Formula & Symmetry & Case & Functional & Remark & Result \\
\hline
junction between YScO$_{3}$ and PbTiO$_{3}$, pseudomorphic on BaTiO$_{3}$(001) & - & - & an ML model of a dielectric-dependent hybrid with spin–orbit coupling & this method failed a lab check & conduction band discontinuity ΔE$_{c}$ (positive if higher in PbTiO$_{3}$) -3.08 eV \\
Ta-In-Mo compound TaIn$_{4}$Mo$_{3}$ & R$\bar{3}$m & (01$\bar{1}$8)-oriented surface & ML-r2SCAN & - & surface energy γ 1.04 J/m2 \\